Machine-learning estimates, not calculations

At the ML-predicted DFT (r2SCAN) level, rhenium hopping between interstitial positions in zincblende ZnTe (charge state -1) shows a migration barrier of 1.12 eV.
According to surrogate DFT (r2SCAN), gallium hopping between interstitial positions in zincblende ZnSe (charge state +1) has a migration barrier of 0.91 eV.
According to surrogate hybrid DFT (HSE06), Br migration by the interstitial mechanism in YF3 in Pnma (orthorhombic, charge +3) has a migration barrier of 1.59 eV.
According to estimated DFT (r2SCAN), oxygen hopping between interstitial positions in 4H-SiC (charge state +2) has a migration barrier of 2.9 eV.
At the ML-DFT (r2SCAN) level, molybdenum hopping between interstitial positions in rutile SnO2 (charge state +2) shows a migration barrier of 1.22 eV.
At the estimated hybrid DFT (HSE06) level, aluminum-vacancy-assisted migration of aluminum-site nickel in corundum Al2O3 (charge state 0) shows a migration barrier of 2.8 eV.
According to surrogate hybrid DFT (HSE06), strontium hopping between interstitial positions in diamond-cubic C (charge state +2) has a migration barrier of 2.79 eV.
At the ML-estimated DFT (r2SCAN) level, platinum hopping between interstitial positions in hexagonal BN (charge state +2) shows a migration barrier of 0.61 eV.